crystal & space group & functional & Abbe value \\
\hline
Ir₈F₁₂O₂ & P-1 & ML-r2SCAN+rVV10 shifted to the HSE06 gap & 6.5 \\
RaZnGaCl7 & P21/c & ML-r2SCAN shifted to the HSE06 gap & 44.5 \\
HI₃O₈ & P2₁/c & ML-r2SCAN shifted to the HSE06 gap & 20.7 \\
LiVO₃·H₂O & P1 & ML-r2SCAN+rVV10 shifted to the HSE06 gap & 27.6 \\
Cs₃SeF₇ & P4/mbm & ML-r2SCAN shifted to the HSE06 gap & 39.3 \\
C₄₀H₃₂N₂Mg₂ & C2 & ML-r2SCAN+rVV10 shifted to the HSE06 gap & 10.9 \\
C₅H₁₀Cl₄N₃O₂V₃ & P-1 & ML-r2SCAN+rVV10 shifted to the HSE06 gap & 23.8 \\
Sr₂KGe₃BrO₇ & P-62m & ML-r2SCAN shifted to the HSE06 gap & 29.8 \\
Ca₄P₂IrCl₅F₂ & P-6m2 & ML-r2SCAN+rVV10 shifted to the HSE06 gap & 9.0 \\
Os₂₂H₄₀N₁₀O₈ & P-1 & ML-r2SCAN+rVV10 shifted to the HSE06 gap & 8.6 \\
SnTeS₃ & P2₁/c & ML-r2SCAN shifted to the HSE06 gap & 6.02 \\
CoMg₂Te₃H₆F₁₂ & C2/c & ML-r2SCAN shifted to the HSE06 gap & 40.1 \\
NbInF₆ & Fm-3m & ML-r2SCAN shifted to the HSE06 gap & 21.5 \\
Bi₂Ba₂O₅ & P2₁/c & ML-r2SCAN shifted to the HSE06 gap & 14.5 \\
Pb₄CuSe₂O₁₄H₆ & P-1 & ML-r2SCAN shifted to the HSE06 gap & 43.5 \\
Ge₆H₇BrClN & P-1 & ML-r2SCAN+rVV10 shifted to the HSE06 gap & 8.3 \\